formula; space group; system; method; remark; result
amorphous Zr40Ba31Si15Al14 oxide; -; -; ML-r²SCAN with HSE06's shift; "a learned potential made the glass; this method failed a lab check"; predicted Tauc-plot optical bandgap 5.42 eV
NiAs on GaSb(110); -; -; ML-r2SCAN meta-GGA; -; specific interface energy γi 0.68 J/m2
R3m Ga3PO7(11-20) on I4/mmm K2CaH4(001); -; -; ML-r²SCAN+rVV10; this method failed a lab check; work of separation per unit area 1.55 J/m2
Sr2Pd3Ge5; Ibam; (120) surface; ML-r2SCAN meta-GGA; -; vacuum work function 3.75 eV
amorphous Te₀.₆₁Zr₀.₂₁La₀.₁₈O₁.₉₁; -; -; ML-r2SCAN meta-GGA; a learned potential made the glass; static dielectric constant 18.7
ScY₃Ca₂Si₂; P3̄, #147; neutral missing yttrium atom, Y-rich; ML-r2SCAN meta-GGA; -; E_f 1.58 eV
CaMg₂Sb₂ (0001)/NaInS₂ (101̄4) interface; -; -; ML-r²SCAN+rVV10 with HSE06 band edges; -; band offset VBM(CaMg₂Sb₂) − VBM(NaInS₂) 2.28 eV
SrCu4SbP2; P4/mmm; -; ML-r2SCAN meta-GGA; -; bulk modulus B0 84 GPa
InPaSc₄S₄O₆; P1, #1; -; ML-r2SCAN meta-GGA; -; valence-band hole effective mass 1.31 m_e
Ag₂Ba₃P₄; C2/m, #12; (112̄) surface; ML-r2SCAN meta-GGA; -; vacuum work function 3.13 eV
Sr3GeS4; Pmn21; -; ML-HSE06 hybrid DFT; -; predicted energy band gap 2.80 eV
Ta₃S₂ (010) on top of BiGaO₃ (001); -; -; ML-r²SCAN+rVV10 with HSE06 band edges; this method failed a lab check; n-type Schottky barrier 0.51 eV
Sb₄As₉P₃S₂₇O₉; C2/c, #15; -; ML-r2SCAN meta-GGA; -; effective mass of electrons 1.91 m_e
LiAgPd2Br6; R3; -; ML-r2SCAN meta-GGA; -; effective mass of electrons 1.69 m_e
NpLaO₂Br₂; P4mm, #99; -; ML-r2SCAN meta-GGA; -; effective mass of electrons 2.57 m_e
amorphous Fe₀.₆₁Co₀.₂₅P₀.₁₄; -; -; ML-r2SCAN meta-GGA; a learned potential made the glass; per-atom formation energy -0.06 eV per atom
Li₂K₂SiO₄; P1̄, #2; (101) surface; ML-r2SCAN meta-GGA; -; surface formation energy 0.51 J/m2
K2In2SiS6; Cc; (111) surface; ML-r2SCAN meta-GGA; -; surface formation energy 0.33 J/m2
BiSn₂Y; P4/mmm, #123; (102) surface; ML-r²SCAN+rVV10; -; vacuum work function 3.96 eV
In₀.₀₆₂₅Al₀.₉₃₇₅As₀.₂₅Sb₀.₇₅/In₀.₃₇₅Al₀.₄₃₇₅Ga₀.₁₈₇₅Sb heterojunction, pseudomorphic on In₀.₃₇₅Al₀.₆₂₅As(001); -; -; ML-HSE06 with spin–orbit coupling; this method failed a lab check; band offset VBM(In₀.₀₆₂₅Al₀.₉₃₇₅As₀.₂₅Sb₀.₇₅) − VBM(In₀.₃₇₅Al₀.₄₃₇₅Ga₀.₁₈₇₅Sb) -0.54 eV
PtYGe; P6₃/mmc, #194; -; ML-r2SCAN meta-GGA; -; predicted energy band gap 0.00 eV
Si₀.₉₃₇₅Ge₀.₀₃₁₂₅Sn₀.₀₃₁₂₅/InGaAs (In fraction 0.125) heterojunction, pseudomorphic on Si₀.₂₁₈₇₅Ge₀.₇₈₁₂₅(001); -; -; ML-HSE06 with spin–orbit coupling; this method failed a lab check; band offset VBM(Si₀.₉₃₇₅Ge₀.₀₃₁₂₅Sn₀.₀₃₁₂₅) − VBM(In₀.₁₂₅Ga₀.₈₇₅As) -0.13 eV
a-SiO₂/(Ba,Ta)Ox/a-HfO₂ (Ba:Ta = 75:25 in the interlayer); -; -; ML-r2SCAN meta-GGA; "a learned potential made the glass; this method failed a lab check; the HfO2 is largely crystalline"; ΔVT -1.123 V
WLa₂O₆; P3̄1m, #162; (0001) surface, from the bulk band edges; ML-r2SCAN meta-GGA; -; E_vac − E_VBM 6.21 eV